Rough figures, taken from calculations and perturbed at random

With approximate HSE06, we obtain for the V_O defect adjacent to the Al-on-Zr substitution in baddeleyite (ZrO2) a location of ε(0/-1) above the valence band edge of 4.36 eV. Calculations on a single Y atom replacing Hf directly beside substitutional Y on the Hf site in HfO2 (space group Pca21) with approximate HSE06 (remark: the host may rearrange around Y_Hf–Y_Hf(+1)) yield a transition level above valence band (+1/0) of 0.43 eV. With approximate HSE06, we obtain for a vacant silicon site beside a carbon atom occupying a silicon site in silicon a E(-1/-2) − E_VBM of 0.5 eV. With approximate HSE06, we obtain for substitutional Zn on the Sn sublattice beside Ga replacing a Sn atom in cassiterite (SnO2) (remark: the host may rearrange around Ga_Sn–Zn_Sn(0); the host may rearrange around Ga_Sn–Zn_Sn(-1)) a 0/-1 ionization level above the VBM of 1.7 eV. With approximate HSE06, we obtain for In replacing a Ga atom paired with N at an O site in beta-Ga2O3 (space group C2/m) a thermodynamic 0/-1 level above the valence band of 1.7 eV. With approximate HSE06, we obtain for N in place of one O atom paired with a H_i interstitial in rhombohedral LaAlO3 (remark: the host may rearrange around N_O–H_i(+2)) a ε(+4/+2) − E_V of 0.63 eV. Calculations on a single Na atom replacing Ca and one O atom in place of a host F atom on neighbouring sites in fluorite CaF2 with approximate HSE06 (remark: the host may rearrange around Na_Ca–O_F(+1)) yield a transition level above valence band (+2/+1) of 1.24 eV. With approximate HSE06, we obtain for Cd on the Al site in w-AlN a transition level above valence band (+1/0) of 0.21 eV.